Formula, Symmetry, Functional, Predicted energy band gap [eV]
BaSr2CaSe6, P21, ML-G0W0 with spin-orbit coupling, 2.2